{"formula": "Ba1 Cu1 Ni5 Y2 Zn7(011) slab", "sg": "P2221, #17", "xc": "ML-DFT (r2SCAN)", "surface formation energy [J m-2]": 1.16}
{"formula": "Pd3 S6 Sc2(310) slab", "sg": "C2/m, #12", "xc": "ML-r2SCAN+rVV10", "surface formation energy [J m-2]": 0.69}
{"formula": "B1 Nb1 Sn1(110) slab", "sg": "Fm-3m, #225", "xc": "ML-DFT (r2SCAN)", "surface formation energy [J m-2]": 1.14}
{"formula": "Ag3 Al1 B12 La2 Si4 Sr2(310) slab", "sg": "C2, #5", "xc": "ML-DFT (r2SCAN)", "surface formation energy [J m-2]": 1.28}
{"formula": "Mo3 Si4 Zr2(10-3) slab", "sg": "P21/c, #14", "xc": "ML-DFT (r2SCAN)", "surface formation energy [J m-2]": 2.24}
{"formula": "AlSnO2", "sg": "R-3m", "case": "(01-12) surface", "xc": "ML-r2SCAN+rVV10", "surface formation energy [J m-2]": 1.05}
{"formula": "Mg1 Sn15 Te16(02-21) slab", "sg": "R3m, #160", "xc": "ML-r2SCAN+rVV10", "surface formation energy [J m-2]": 0.37}
{"formula": "Ir3 La2 Si1(001) slab", "sg": "Cmmm, #65", "xc": "ML-DFT (r2SCAN)", "surface formation energy [J m-2]": 1.41}
{"formula": "GaN", "sg": "Pbam", "case": "(100) surface", "xc": "ML-r2SCAN+rVV10", "surface formation energy [J m-2]": 1.90}
{"formula": "Na1 O6 Rb1 Ta2(001) slab", "sg": "P2/m, #10", "xc": "ML-DFT (r2SCAN)", "surface formation energy [J m-2]": 0.58}
{"formula": "La5Y3Al7Ag5", "sg": "R-3m", "case": "(01-15) surface", "xc": "ML-DFT (r2SCAN)", "surface formation energy [J m-2]": 1.09}
{"formula": "Ca2CuSi", "sg": "Fm-3m", "case": "(311) surface", "xc": "ML-DFT (r2SCAN)", "surface formation energy [J m-2]": 0.66}